formula; symmetry; method; atomic volume [Å³ per atom]
orthorhombic Ga3B4; Cmcm; ML-r2SCAN; 11.5